According to ML-DFT-HSE06, monoclinic CsCO₂N₅ (C2/c) has a predicted E_gap of 4.27 eV.